Estimates, from a fitted model

# ML-estimated band gap energy [eV]; ML-estimated polycrystalline bulk modulus [GPa]
Al0.12Ga0.88Sb: 0.9 57
GeHgMgS4: 2.8 45.1
La3MoO7: 1.8 102
K1.8Na0.2Se: 2.4 19.2
CdCu2SrSe4: 1.2 50
Al0.1Cd0.9P0.34Te0.66: 1.3 48.6
Rb3Bi2Cl9: 3.0 15.3
Ru1.8As0.2O3: 0.75 244
Lu6Zn7Te14Se2: 1.2 40.0
Sm2MgSe4: 2.3 58
SrCoV2O7: 1.8 66
Hf0.94Si0.06PbO3: 3.6 128
K2.9Cs0.1CrP2S8: 1.7 19.1
SrZr(TaS4)2: 1.3 39.8
Ba0.9Ca0.1ReH9: 3.5 24.5
AlCuTeO: 1.6 66
MnC2S1.92Se0.08N2 (C2/m, No. 12): 4.2 21.5
In2Se2.7S0.3: 1.7 34.0
Ge0.05Sn0.95O2: 3.8 213
RbAuI0.04Cl3.96: 2.3 13.3
Li2.05Ba0.0098Pb0.9702Sn0.99Se4: 1.3 35.6
TlSn2Cl5: 3.7 20.9
Rb2SrNb2Se11: 1.5 19.1
BP0.15As0.85: 1.8 150
Li0.17Ag0.83InO2: 2.7 123
Ho2SSe4O14: 5.1 41.3
CaIn2Se4: 2.2 36.7
GaP0.9Si0.1: 2.0 88
Sr1.92Ba0.08InMoO6: 1.2 143
Pb0.85Ba0.15Te0.45Se0.35S0.2: 0.58 40.6
ZnCu1.6Li0.4SiTe4: 1.3 46.3
LiNiPS4: 1.8 33.6